Estimated by a model fitted to DFT

Formula & Case & Method & Migration barrier [eV] \\
\hline
rhombohedral yttrium oxyfluoride & Hf interstitial migration, charge state +4 & ML-r2SCAN & 2.38 \\